Machine-learning estimates, not calculations

Within estimated r²SCAN+rVV10, HfRu (111) (Pm-3m) deposited on WN (0001) (P-6m2) is found to have a work of separation W_sep of 5.91 J/m².